Approximate values: calculated results with some random noise added.

For SrSnO3/YInO3 on SrSnO3(001) (remark: this method failed a lab check: barrier for electrons), the approximate dielectric-dependent hybrid with spin–orbit coupling conduction band offset ΔEc (positive if lower in SrSnO₃) is 1.2 eV.
Entry for the GaSb₀.₀₆₂₅P₀.₉₃₇₅/AlP heterojunction on AlP(001): approximate HSE06 with spin–orbit coupling conduction band offset ΔEc (positive if lower in GaP₀.₉₃₇₅Sb₀.₀₆₂₅) = about -0.74 eV.
Approximate HSE06 with spin–orbit coupling puts the conduction band offset ΔEc (positive if lower in Al₀.₈₁₂₅Ga₀.₁₈₇₅N) for the Ga₀.₁₈₇₅Al₀.₈₁₂₅N/In₀.₁₂₅Al₀.₃₇₅Ga₀.₅N heterojunction on GaN(0001) at about -0.9 eV.
The entry for the InP₀.₄₃₇₅As₀.₅₆₂₅/Ga₀.₃₁₂₅In₀.₆₈₇₅As heterojunction on InP(001) records the approximate HSE06 with spin–orbit coupling conduction band offset ΔEc (positive if lower in InAs₀.₅₆₂₅P₀.₄₃₇₅) as -0.18 eV.
The approximate HSE06 with spin–orbit coupling result for the conduction band offset ΔEc (positive if lower in Al₀.₇₅Ga₀.₂₅P) of the Ga₀.₂₅Al₀.₇₅P/AlP heterojunction on Al₀.₇₅Ga₀.₂₅P(001) is about -0.2 eV.
Based on approximate HSE06 with spin–orbit coupling, the conduction band offset ΔEc (positive if lower in In₀.₉₃₇₅Ga₀.₀₆₂₅As) for the Ga₀.₀₆₂₅In₀.₉₃₇₅As/GaSb₀.₆₈₇₅As₀.₃₁₂₅ heterojunction on InP(110) is estimated at about 0.71 eV.
The approximate dielectric-dependent hybrid with spin–orbit coupling value of the conduction band offset ΔEc (positive if lower in Ba₀.₅Pb₀.₅TiO₃) for the Pb₀.₅Ba₀.₅TiO₃/SrSnO₃ heterojunction on SrSnO₃(001) (remark: this method failed a lab check: barrier for electrons) is 0.4 eV.
Property: conduction band offset ΔEc (positive if lower in In₀.₆₈₇₅Al₀.₃₁₂₅As); system: In0.6875Al0.3125As/In0.125Ga0.875As0.3125Sb0.6875 on InP(001); approximate HSE06 with spin–orbit coupling value: -0.1 eV.
Modelling the Al₀.₁₂₅In₀.₈₇₅P/InP₀.₉₃₇₅As₀.₀₆₂₅ heterojunction on InP(110) with approximate HSE06 with spin–orbit coupling, one finds that the conduction band offset ΔEc (positive if lower in In₀.₈₇₅Al₀.₁₂₅P) is about -0.08 eV.
We report the approximate HSE06 with spin–orbit coupling conduction band offset ΔEc (positive if lower in AlAs₀.₃₇₅Sb₀.₆₂₅) for AlAs0.375Sb0.625/InAs0.5P0.5 on GaSb(001) as -0.98 eV.
The approximate HSE06 with spin–orbit coupling functional places the conduction band offset ΔEc (positive if lower in Zn₀.₈₇₅Mg₀.₁₂₅Se₀.₉₃₇₅Te₀.₀₆₂₅) for the Zn₀.₈₇₅Mg₀.₁₂₅Se₀.₉₃₇₅Te₀.₀₆₂₅/Zn₀.₈₇₅Mg₀.₁₂₅S₀.₆₈₇₅Te₀.₃₁₂₅ heterojunction on GaAs(001) at about -0.24 eV.
Modelling the InP₀.₃₁₂₅As₀.₆₈₇₅/InAs heterojunction on InAs(110) with approximate HSE06 with spin–orbit coupling, one finds that the conduction band offset ΔEc (positive if lower in InAs₀.₆₈₇₅P₀.₃₁₂₅) is about -0.06 eV.
In this work, the conduction band offset ΔEc (positive if lower in CdS₀.₀₆₂₅Te₀.₉₃₇₅) for the CdTe₀.₉₃₇₅S₀.₀₆₂₅/Mg₀.₈₁₂₅Cd₀.₁₈₇₅Te heterojunction on CdTe(001) at the approximate HSE06 with spin–orbit coupling level is about 0.58 eV.
For a system consisting of the ZnSe₀.₀₆₂₅S₀.₉₃₇₅/ZnSe₀.₂₅S₀.₇₅ heterojunction on ZnS₀.₉₃₇₅Se₀.₀₆₂₅(001), the approximate HSE06 with spin–orbit coupling conduction band offset ΔEc (positive if lower in ZnS₀.₉₃₇₅Se₀.₀₆₂₅) is 0.17 eV.
For the Zn₀.₅Cd₀.₅S₀.₇₅Se₀.₂₅/Hg₀.₆₈₇₅Zn₀.₁₈₇₅Mg₀.₁₂₅S heterojunction on GaAs(001), approximate HSE06 with spin–orbit coupling gives the conduction band offset ΔEc (positive if lower in Zn₀.₅Cd₀.₅S₀.₇₅Se₀.₂₅) as -0.89 eV.
Here the conduction band offset ΔEc (positive if lower in CdSe₀.₂₅Te₀.₇₅) for the CdTe₀.₇₅Se₀.₂₅/Mg₀.₉₃₇₅Cd₀.₀₆₂₅Te heterojunction on CdS₀.₂₅Te₀.₇₅(001) is given by approximate HSE06 with spin–orbit coupling as 1.0 eV.
If you need the conduction band offset ΔEc (positive if lower in β-Al₀.₅In₀.₂₅Ga₁.₂₅O₃) for the β-Al₀.₅In₀.₂₅Ga₁.₂₅O₃/β-Ga₁.₇₅Al₀.₂₅O₃ heterojunction on β-Al₀.₅In₀.₂₅Ga₁.₂₅O₃(2̄01), approximate dielectric-dependent hybrid with spin–orbit coupling gives -0.09 eV.
